Ia-3 Sc2O3(110) on Fm-3m CaO(100); ML-r2SCAN+rVV10 (remark: this method failed a lab check); work of separation: 1.14 J/m²
P2/c ScNbO₄(110)/F4̄3m BeS(110) interface; ML-r2SCAN+rVV10 (remark: this method failed a lab check); work of separation: 1.10 J/m²
R3̄m CsICl₂(011̄2)/Pm3̄m VIr₃(111) interface; ML-r2SCAN+rVV10 (remark: this method failed a lab check); work of separation: 1.69 J/m²
P4/mbm V₃B₂(100)/Pnma LaGaO₃(001) interface, lattice match 2; ML-r2SCAN+rVV10 (remark: this method failed a lab check); work of separation: 3.10 J/m²
I4/mcm TlInSe₂(211)/Pm3̄m SrZrO₃(100) interface; ML-r2SCAN+rVV10 (remark: this method failed a lab check); work of separation: 0.78 J/m²
Pm3̄m TiTc(100)/P3₂21 SiO₂(101̄1) interface, lattice match 2; ML-r2SCAN+rVV10 (remark: this method failed a lab check); work of separation: 2.78 J/m²
Fm3̄m Ba₂MgWO₆(100)/P4/nmm PbBrF(001) interface; ML-r2SCAN+rVV10 (remark: this method failed a lab check); work of separation: 0.52 J/m²
Pm3̄m MgAu(100)/Pm3̄m Ni₃Si(110) interface; ML-r2SCAN+rVV10 (remark: this method failed a lab check); work of separation: 3.39 J/m²
Pna2₁ BiInO₃(110)/Ibam SiS₂(100) interface; ML-r2SCAN+rVV10 (remark: this method failed a lab check); work of separation: 0.19 J/m²
P63/mmc Ti(10-10) on F-43m InP(111)A, fit 2; ML-r2SCAN+rVV10 (remark: this method failed a lab check); work of separation: 3.48 J/m²
Fdd2 Au2O3(010) on Fm-3m ThP(100); ML-r2SCAN+rVV10 (remark: this method failed a lab check); work of separation: 5.04 J/m²
Pnma TcP₃(100)/P1̄ Ca₂V₂O₇(100) interface; ML-r2SCAN+rVV10 (remark: this method failed a lab check); work of separation: 0.81 J/m²
P6/mmm HfB₂(101̄1)/Im3̄m W(100) interface; ML-r2SCAN+rVV10 (remark: this method failed a lab check); work of separation: 5.17 J/m²
Pm3̄m YB₆(110)/I4/mmm Ba₂ZrO₄(001) interface; ML-r2SCAN+rVV10 (remark: this method failed a lab check); work of separation: 1.69 J/m²
C2/m Sc₂Si₂O₇(110)/P4/nmm LaSF(001) interface; ML-r2SCAN+rVV10 (remark: this method failed a lab check); work of separation: 0.72 J/m²
Im3̄m Nb(110)/P6₃mc CdS(101̄0) interface; ML-r2SCAN+rVV10 (remark: this method failed a lab check); work of separation: 2.20 J/m²
R3̄c LaAlO₃(101̄4)/I4̄2d CuGaS₂(110) interface; ML-r2SCAN+rVV10 (remark: this method failed a lab check); work of separation: 1.37 J/m²
P4₂/mnm CrO₂(101)/Fd3̄m Ti₂C(111) interface; ML-r2SCAN+rVV10 (remark: this method failed a lab check); work of separation: 5.76 J/m²
R-3m Sb(01-15) on Fm-3m LaP(100); ML-r2SCAN+rVV10 (remark: this method failed a lab check); work of separation: 0.64 J/m²
Fm3̄m Au(111)/Cmcm Ta₃N₅(023) interface; ML-r2SCAN+rVV10 (remark: this method failed a lab check); work of separation: 1.14 J/m²
Pm3̄m PdCu₃(111)/P31c Si₃N₄(101̄0) interface; ML-r2SCAN+rVV10 (remark: this method failed a lab check); work of separation: 2.14 J/m²
Cmcm ZrTe₅(010)/Im3̄m K(111) interface; ML-r2SCAN+rVV10 (remark: this method failed a lab check); work of separation: 0.91 J/m²
P6₃/mmc WS₂(0001)/Pm3̄m SrZrO₃(100) interface; ML-r2SCAN+rVV10 (remark: this method failed a lab check); work of separation: 0.48 J/m²
Fm-3m ScN(100) on P-3m1 Ba3MgNb2O9(01-11); ML-r2SCAN+rVV10 (remark: this method failed a lab check); work of separation: 1.81 J/m²
P21/c XeF4(10-2) on F-43m InAs(110), fit 2; ML-r2SCAN+rVV10 (remark: this method failed a lab check); work of separation: 2.50 J/m²
Fm3̄m TiC(100)/Fd3̄m LaPt₂(100) interface; ML-r2SCAN+rVV10 (remark: this method failed a lab check); work of separation: 2.28 J/m²
I4̄2m Zr₃GeO₈(001)/Cmcm HfGe₂(010) interface; ML-r2SCAN+rVV10 (remark: this method failed a lab check); work of separation: 2.43 J/m²
R-3m PdCoO2(01-12) on Pca21 HfO2(110); ML-r2SCAN+rVV10 (remark: this method failed a lab check); work of separation: 1.58 J/m²
P6̄m2 MoP(101̄1)/Fm3̄m LaH₂(110) interface; ML-r2SCAN+rVV10 (remark: this method failed a lab check); work of separation: 2.18 J/m²
Fm3̄m TaN(100)/Cmce P(010) interface; ML-r2SCAN+rVV10 (remark: this method failed a lab check); work of separation: 1.22 J/m²
Fm3̄m Pt(111)/F4̄3m ScNiSb(110) interface; ML-r2SCAN+rVV10 (remark: this method failed a lab check); work of separation: 3.67 J/m²
I4₁/amd Mo₂N(101)/P6₃/mmc Zr(0001) interface; ML-r2SCAN+rVV10 (remark: this method failed a lab check); work of separation: 4.86 J/m²